Wherever a method is named below, the value is a machine-learned estimate of what it would give, not a calculation or measurement. Some random noise has been added.

We consider the Ta interstitial at the interface between Cr and SiGe(110) (remark: an idealized interface), for which the ML-r2SCAN minimum segregation energy (interface minus semiconductor interior, at the most favourable site) is -3.2 eV.
Q: What is the ML-r2SCAN segregation energy per atom (most stable interface position minus a position inside the semiconductor) for a single Zr interstitial at the interface of Tl on SiGe(110) (remark: an idealized interface)? A: -2.0 eV.
Question: For Si occupying one Ge site where amorphous La0.6Al0.4O1.5 meets Ge(001) (remark: an idealized interface; a learned potential made the glass), what is the bulk-to-interface segregation energy in ML-r2SCAN? Answer: -1.7 eV.
Using ML-r2SCAN, we find that the segregation energy per atom (most stable interface position minus a position inside the semiconductor) for one Pd atom in an interstitial position at the interface of Tl on Ge(001) (remark: an idealized interface) is -1.4 eV.
Density functional theory with ML-r2SCAN puts the interfacial dopant segregation energy for substitutional S at the junction of Zr3In and Si(001) (remark: an idealized interface) at -3.57 eV.
Estimated segregation energy (energy change on moving the dopant from inside the semiconductor to its most stable interface site) for Na at an interstitial site at the interface of SiGe(001) with an overlayer of ScAl3 (remark: an idealized interface) (ML-r2SCAN): -2.01 eV.
